Within ML-r2SCAN+rVV10, Sr5Ga2Bi [I4/mcm] is found to have a real part of the relative permittivity at 633 nm of 5.6.
Within ML-r2SCAN, SrPdAg [Cmcm] is found to have a real part of the relative permittivity at 633 nm of -4.4.
Within ML-r2SCAN, UBi3Pd15Pb [Amm2] is found to have a real part of the relative permittivity at 633 nm of -4.8.
Within ML-r2SCAN, Ca2Ge5P2Pd4Au2 [Pm-3m] is found to have a real part of the relative permittivity at 633 nm of -3.6.